non-crystalline Ge$_{51}$Te$_{15}$S$_{34}$ (at.%) was studied in ML-r²SCAN+rVV10 (remark: a learned potential made the glass), where its formation energy equals -0.08 eV atom⁻¹.